Properties predicted by machine learning for known or invented materials (not first-principles results)

V$_2$AlC/H-terminated diamond (110) metal-semiconductor junction by ML-r2SCAN with HSE06 band edges (remark: this method failed a lab check) => Φ$_{Bn}$ 4.91 eV
PdIn/O-terminated diamond (110) metal-semiconductor junction by ML-r2SCAN with HSE06 band edges (remark: this method failed a lab check) => Φ$_{Bn}$ 3.70 eV
BeAu on Si(110) by ML-r2SCAN with HSE06 band edges (remark: this method failed a lab check) => Φ$_{Bn}$ 0.66 eV
V$_3$Sb/β-Ga$_2$O$_3$ (100) metal-semiconductor junction by ML-r2SCAN with HSE06 band edges (remark: this method failed a lab check) => Φ$_{Bn}$ 0.36 eV
ScCu/diamond (111) metal-semiconductor junction by ML-r2SCAN with HSE06 band edges (remark: this method failed a lab check) => Φ$_{Bn}$ 4.10 eV
ZrW$_2$/AlN (000$\bar{1}$) metal-semiconductor junction by ML-r2SCAN with HSE06 band edges (remark: this method failed a lab check) => Φ$_{Bn}$ 1.10 eV
ZrBi/AlGaN$_2$ (10$\bar{1}$0) metal-semiconductor junction by ML-r2SCAN with HSE06 band edges (remark: this method failed a lab check) => Φ$_{Bn}$ 1.32 eV
NiZn/Si (111) metal-semiconductor junction, with Sn segregation by ML-r2SCAN with HSE06 band edges (remark: this method failed a lab check) => Φ$_{Bn}$ 0.47 eV
Os/ZnO (10$\bar{1}$0) metal-semiconductor junction by ML-r2SCAN with HSE06 band edges (remark: this method failed a lab check) => Φ$_{Bn}$ 0.26 eV
Ga/diamond (001) metal-semiconductor junction by ML-r2SCAN with HSE06 band edges (remark: this method failed a lab check) => Φ$_{Bn}$ 4.68 eV
Nb3Ge on CdTe(001) by ML-r2SCAN with HSE06 band edges (remark: this method failed a lab check) => Φ$_{Bn}$ 0.53 eV
PdIn/Ge (110) metal-semiconductor junction by ML-r2SCAN with HSE06 band edges (remark: this method failed a lab check) => Φ$_{Bn}$ 0.62 eV
TiPt$_3$/InAlP$_2$ (001) metal-semiconductor junction by ML-r2SCAN with HSE06 band edges (remark: this method failed a lab check) => Φ$_{Bn}$ 1.11 eV
YNi/β-Ga$_2$O$_3$ (100) metal-semiconductor junction by ML-r2SCAN with HSE06 band edges (remark: this method failed a lab check) => Φ$_{Bn}$ 0.04 eV
Sc$_3$RuC$_4$/GaN (10$\bar{1}$0) metal-semiconductor junction by ML-r2SCAN with HSE06 band edges (remark: this method failed a lab check) => Φ$_{Bn}$ 1.05 eV
Ca$_2$In/c-BN (001) metal-semiconductor junction by ML-r2SCAN with HSE06 band edges (remark: this method failed a lab check) => Φ$_{Bn}$ 3.36 eV